# Learned estimates of DFT results for possibly hypothetical materials

According to ML-HSE06, Hf2N2Se (space group Immm) has a below-gap reflectance of 0.208.

According to ML-r2SCAN, Ba3MgTiN4 (space group Pnna, #52) has a below-gap reflectance of 0.183.

At the ML-HSE06 level, Hf7Si7SnO30 (space group C2/c, #15) shows a below-gap reflectance of 0.088.

At the ML-r2SCAN level, Sr7HgTe7 (space group P4/nmm, #129) shows a below-gap reflectance of 0.182.

According to ML-r2SCAN, Y(HCS2)3 (space group R3m, #160) has a below-gap reflectance of 0.112.

According to ML-HSE06, Sc10ZnSn2GeO20 (space group P21/m) has a below-gap reflectance of 0.121.

At the ML-HSE06 level, BiYO3 (space group P4mm, #99) shows a below-gap reflectance of 0.132.

According to ML-HSE06, RbCoTe2 (space group P-3m1, #164) has a below-gap reflectance of 0.268.